formula  symmetry  case  method  specific surface energy [J/m^2]
Cr3MoNb2(11-20) surface  #187  -  ML-r2SCAN  2.8
Cu16FeIn7O32  C2  (21-1) surface  ML-r²SCAN+U  1.3